Learned estimates of DFT results for known or invented materials (not simulated directly)

We ran ML-r2SCAN on a learned potential's paths on carbon vacancy hopping in C8SiTi7 (space group Fm-3m, #225) (path: the easiest) and found that its migration energy ΔEm is 3.44 eV.

We ran ML-HSE06 + spin-orbit coupling on the InGaP (In fraction 0.5)–In0.25Al0.75As0.5625P0.4375 heterointerface, coherently strained to (001)-oriented Al0.75Ga0.25As (remark: this method failed a lab check) and found that its Ec(In0.25Al0.75As0.5625P0.4375) - Ec(In0.5Ga0.5P) is -0.02 eV.